Values estimated by a neural network for real and hypothetical materials

At the ML-HSEsol level, HfSbBr in Pmmn shows an estimated band gap of 0.00 eV.
According to ML-HSE06, CsAlThSe4 in P21/m has an estimated band gap of 2.58 eV.
At the ML-HSE06 level, LiHBrF in Pm shows an estimated band gap of 5.94 eV.
According to ML-HSE06, Tl2Sr2Ca2Mg3Ge4Se16 in I-42d has an estimated band gap of 2.61 eV.
At the ML-HSE06 level, AcMgAsO in Cmcm shows an estimated band gap of 1.68 eV.
According to ML-HSE06, Dy3ScH10NCl7 in C2/c (remark: 4f levels left out) has an estimated band gap of 4.50 eV.
At the ML-HSE06 level, KCa2Br5 in P21/c shows an estimated band gap of 5.76 eV.
According to ML-HSE06, Ti2SiC MAX phase has an estimated band gap of 0.00 eV.